Machine-learning estimates, not calculations

* Zr2Ni(110) on top of Rb2Te(111): ML-predicted r2SCAN+rVV10 (remark: this method failed a lab check: work of separation) work of separation (WoS) 0.67 J/m²